Pmn21 Cu3PSe4(010) on Amm2 BaTiO3(100) was studied in ML-r2SCAN+rVV10 (remark: this method failed a lab check), where its ideal work of separation equals 0.5 J m⁻².
Within ML-r2SCAN+rVV10, Fd3̄m Si(110) with an Immm Ti₃B₄(001) overlayer (remark: this method failed a lab check) is found to have an ideal work of separation of 3.1 J m⁻².
Within ML-r2SCAN+rVV10, F4̄3m ZnTe(100) with a P2/c ScTaO₄(010) overlayer (remark: this method failed a lab check) is found to have an ideal work of separation of 0.6 J m⁻².
Within ML-r2SCAN+rVV10, R3̄ Mo₃Te₄(112̄0) with a Pm3̄m Ti₃InN(100) overlayer (remark: this method failed a lab check) is found to have an ideal work of separation of 2.0 J m⁻².
Within ML-r2SCAN+rVV10, P63/mmc C(0001) on F-43m BeSe(111)A (remark: this method failed a lab check) is found to have an ideal work of separation of 0.3 J m⁻².
Pm3̄m Rb₃AuO(110) with a Fm3̄m Al(111) overlayer was studied in ML-r2SCAN+rVV10 (remark: this method failed a lab check), where its ideal work of separation equals 0.4 J m⁻².
I4/mmm Ca₄As₂O(001) with an I4mm Pb₂ZrTiO₆(110) [perovskite (100)] overlayer was studied in ML-r2SCAN+rVV10 (remark: this method failed a lab check), where its ideal work of separation equals 1.6 J m⁻².
Within ML-r2SCAN+rVV10, Fd-3m Ca2Ta2O7(110) on P63/mmc CuAlO2(11-20) (remark: this method failed a lab check) is found to have an ideal work of separation of 1.1 J m⁻².
P6₃mc BeO(101̄0) with a Pnma Ni₂Si(001) overlayer was studied in ML-r2SCAN+rVV10 (remark: this method failed a lab check), where its ideal work of separation equals 1.0 J m⁻².
P212121 BaSiO3(001) on F-43m InAs(111)A was studied in ML-r2SCAN+rVV10 (remark: this method failed a lab check), where its ideal work of separation equals 0.7 J m⁻².
P6₃/mmc WSe₂(0001) with a C2/c Cu₆Sn₅(001) overlayer was studied in ML-r2SCAN+rVV10 (remark: this method failed a lab check), where its ideal work of separation equals 0.5 J m⁻².
Pm3̄m ZrRu(110) with an I4₁/amd TbVO₄(110) overlayer was studied in ML-r2SCAN+rVV10 (remark: this method failed a lab check), where its ideal work of separation equals 2.4 J m⁻².
Within ML-r2SCAN+rVV10, Fm-3m Rb2O(100) on I-42d CuGaSe2(110), fit 2 (remark: this method failed a lab check) is found to have an ideal work of separation of 0.4 J m⁻².
Within ML-r2SCAN+rVV10, Fm3̄m Ir₂P(111) with a P6₃/mmc Ru(101̄0) overlayer (remark: this method failed a lab check) is found to have an ideal work of separation of 4.4 J m⁻².
Within ML-r2SCAN+rVV10, C2/m NbTe₂(201̄) with a Pm3̄m TbHg(111) overlayer (remark: this method failed a lab check) is found to have an ideal work of separation of 1.8 J m⁻².
Fddd Sc₂S₃(001) with a F4̄3m InSb(100) overlayer was studied in ML-r2SCAN+rVV10 (remark: this method failed a lab check), where its ideal work of separation equals 0.5 J m⁻².
Within ML-r2SCAN+rVV10, Im-3m W(110) on Fm-3m Al(111), fit 3 (remark: this method failed a lab check) is found to have an ideal work of separation of 4.3 J m⁻².
Within ML-r2SCAN+rVV10, Fm-3m SrO(100) on Fd-3m Si(110) (remark: this method failed a lab check) is found to have an ideal work of separation of 1.0 J m⁻².
I4̄ Cu₂ZnSnS₄(001) with a Fm3̄m BaSe(100) overlayer was studied in ML-r2SCAN+rVV10 (remark: this method failed a lab check), where its ideal work of separation equals 0.9 J m⁻².
P4/nmm BiOBr(001) with a Pm3̄m PaIr₃(100) overlayer was studied in ML-r2SCAN+rVV10 (remark: this method failed a lab check), where its ideal work of separation equals 0.8 J m⁻².
P3̄m1 MgAl₂C₂(101̄1) with a Pm3̄m YPt₃(100) overlayer was studied in ML-r2SCAN+rVV10 (remark: this method failed a lab check), where its ideal work of separation equals 2.6 J m⁻².
Within ML-r2SCAN+rVV10, Fm3̄m Yb(100) with a Pm3̄m VRh₃(100) overlayer (remark: this method failed a lab check) is found to have an ideal work of separation of 3.3 J m⁻².
R3̄ MgTiO₃(0001) with a Fd3̄m C(110) overlayer was studied in ML-r2SCAN+rVV10 (remark: this method failed a lab check), where its ideal work of separation equals 0.6 J m⁻².
Within ML-r2SCAN+rVV10, Pnma SrV2O6(100) on I-4 Cu2ZnSnS4(100) (remark: this method failed a lab check) is found to have an ideal work of separation of 0.4 J m⁻².
P-6m2 ZrTe(10-10) on F-43m BN(110) was studied in ML-r2SCAN+rVV10 (remark: this method failed a lab check), where its ideal work of separation equals 0.3 J m⁻².
Pm3̄m SrTiO₃(110) with a R3̄m CuAlO₂(011̄2) overlayer, coincidence cell 2 was studied in ML-r2SCAN+rVV10 (remark: this method failed a lab check), where its ideal work of separation equals 1.0 J m⁻².
R-3m CaCN2(01-12) on Fd-3m CoAl2O4(100) was studied in ML-r2SCAN+rVV10 (remark: this method failed a lab check), where its ideal work of separation equals 1.6 J m⁻².
Within ML-r2SCAN+rVV10, C2/m TaAs₂(201̄) with a P6₃/mmc Tl(101̄0) overlayer (remark: this method failed a lab check) is found to have an ideal work of separation of 1.2 J m⁻².
R3̄c AlF₃(011̄2) with a C2/m As₂Te₃(001) overlayer was studied in ML-r2SCAN+rVV10 (remark: this method failed a lab check), where its ideal work of separation equals 0.2 J m⁻².
Within ML-r2SCAN+rVV10, Fm3̄m Li₃Sb(111) with a P3̄m1 BaMg₂Bi₂(0001) overlayer (remark: this method failed a lab check) is found to have an ideal work of separation of 1.0 J m⁻².
Within ML-r2SCAN+rVV10, P4/mmm MnPd(110) on P63mc GaN(11-20) (remark: this method failed a lab check) is found to have an ideal work of separation of 2.0 J m⁻².
Within ML-r2SCAN+rVV10, Pnma YF₃(010) with a P4₂/mnm RuO₂(100) overlayer (remark: this method failed a lab check) is found to have an ideal work of separation of 0.9 J m⁻².